ML-HSE predicts that O at the S position (O_S) in Ga2CS (P-4m2) (remark: further charges may be stable) has a transition level above valence band (+1/0) of 0.1 eV.
ML-r2SCAN with HSE06 band edges gives Co on H's site in C8H18N8O4S2 (P21/c) (remark: further charges may be stable) a transition level above valence band (+1/0) of 1.4 eV.
ML-HSE gives Pr at the K position (Pr_K) in cubic antiperovskite K3OI (remark: further charges may be stable; 4f levels left out) a transition level above valence band (+1/0) of 2.0 eV.
ML-HSE predicts that Fe at the Mg position (Fe_Mg) in Mg2HgCdS4 (magnesium mercury cadmium sulfide) (I-42m) (remark: further charges may be stable) has a transition level above valence band (+1/0) of 1.0 eV.
ML-r2SCAN with HSE06 band edges predicts that S on N's site in MgCN2 (P63/mmc) (remark: further charges may be stable) has a transition level above valence band (+1/0) of 2.7 eV.
ML-DD-RSH-CAM gives a native O interstitial (O_i) in bixbyite-type praseodymium(III) oxide (remark: further charges may be stable; 4f levels left out) a transition level above valence band (+1/0) of 1.5 eV.
ML-r2SCAN+rVV10 with HSE06 band edges gives interstitial Al in GaAlAs2 (Pmc21) (remark: further charges may be stable) a transition level above valence band (+1/0) of 1.8 eV.
ML-DD-RSH-CAM predicts that S at the P position (S_P) in RhP2 (rhodium diphosphide) (P2_1/c) (remark: further charges may be stable) has a transition level above valence band (+1/0) of 0.7 eV.
ML-HSE gives F at the O position (F_O) in Ag2VO2(AsO4) (P-1) (remark: further charges may be stable) a transition level above valence band (+1/0) of 1.5 eV.
ML-HSE gives La at the Ca position (La_Ca) in CaO (calcium oxide) (Fm-3m) (remark: further charges may be stable) a transition level above valence band (+1/0) of 5.4 eV.
ML-r2SCAN with HSE06 band edges predicts that Sb at the Bi position (Sb_Bi) in Dy-Pd-Bi compound DyPdBi (F-43m) (remark: further charges may be stable; 4f levels left out) has a transition level above valence band (+1/0) of 0.0 eV.
ML-r2SCAN with HSE06 band edges predicts that a S-site vacancy (V_S) in Sc2O2S (scandium oxysulfide) (Immm) (remark: further charges may be stable) has a transition level above valence band (+1/0) of 2.7 eV.
ML-HSE gives Pr at the Ba position (Pr_Ba) in Ba4Bi2O (barium bismuth oxide) (I4mm) (remark: further charges may be stable; 4f levels left out) a transition level above valence band (+1/0) of 1.1 eV.
ML-r2SCAN with HSE06 band edges gives Ga on Cu's site in Cu2ZnGeSe2S2 (Fmm2) (remark: further charges may be stable) a transition level above valence band (+1/0) of 1.0 eV.
ML-DD-RSH-CAM gives a native In interstitial (In_i) in MgIn2O4 (magnesium indium oxide) (Fd-3m) (remark: further charges may be stable) a transition level above valence band (+1/0) of 5.1 eV.
ML-r2SCAN with HSE06 band edges gives Nb at the Mo position (Nb_Mo) in orthorhombic aluminum molybdate (remark: further charges may be stable) a transition level above valence band (+1/0) of 1.0 eV.
ML-HSE gives an O-site vacancy (V_O) in MgAlO(BO3) (Ccc2) (remark: further charges may be stable) a transition level above valence band (+1/0) of 3.2 eV.
ML-HSE predicts that In at the Cu position (In_Cu) in Cu2SiS3 (Cc) (remark: further charges may be stable) has a transition level above valence band (+1/0) of 1.2 eV.
ML-HSE gives La on Ba's site in Ba3TeO6 (P21/c) (remark: further charges may be stable) a transition level above valence band (+1/0) of 4.2 eV.
ML-r2SCAN with HSE06 band edges gives Sn vacancy in SrSnAsP (I212121) (remark: further charges may be stable) a transition level above valence band (+1/0) of 0.3 eV.
ML-DD-RSH-CAM gives interstitial Cs in CsGdO2 (R-3m) (remark: further charges may be stable) a transition level above valence band (+1/0) of 5.3 eV.
ML-r2SCAN with HSE06 band edges predicts that Cr on As's site in AuAsO4 (C2/c) (remark: further charges may be stable) has a transition level above valence band (+1/0) of 1.5 eV.
ML-r2SCAN with HSE06 band edges gives a Tl-site vacancy (V_Tl) in TlSc3O6 (thallium scandium oxide) (Ia-3) (remark: further charges may be stable) a transition level above valence band (+1/0) of 1.1 eV.
ML-DD-RSH-CAM predicts that La on Ba's site in BaSiO3 (R-3m) (remark: further charges may be stable) has a transition level above valence band (+1/0) of 6.1 eV.
ML-r²SCAN gives N vacancy in LuFeN2 (Pca21) (remark: further charges may be stable) a transition level above valence band (+1/0) of 1.6 eV.
ML-r2SCAN with HSE06 band edges gives interstitial H in SrWO4 (P21/c) (remark: further charges may be stable) a transition level above valence band (+1/0) of 4.0 eV.
ML-HSE predicts that In at the Cd position (In_Cd) in ordered CdTe0.2S0.8 (I-4m2) (remark: further charges may be stable) has a transition level above valence band (+1/0) of 1.3 eV.
ML-DD-RSH-CAM gives Si at the S position (Si_S) in MgZnSeS (R3m) (remark: further charges may be stable) a transition level above valence band (+1/0) of 1.6 eV.
ML-r2SCAN+rVV10 with HSE06 band edges predicts that F at the S position (F_S) in BiGaCr2S6 (bismuth gallium chromium sulfide) (P2_1/m) (remark: further charges may be stable) has a transition level above valence band (+1/0) of 1.5 eV.
ML-HSE gives N on C's site in B4C (R-3m) (remark: further charges may be stable) a transition level above valence band (+1/0) of 1.5 eV.
ML-r2SCAN with HSE06 band edges gives Fe at the Zn position (Fe_Zn) in Cu2ZnSiS4 (copper zinc silicon sulfide) (I-42m) (remark: further charges may be stable) a transition level above valence band (+1/0) of 0.3 eV.
ML-HSE gives In on Cd's site in Cd4TeSe2S (I-42m) (remark: further charges may be stable) a transition level above valence band (+1/0) of 1.5 eV.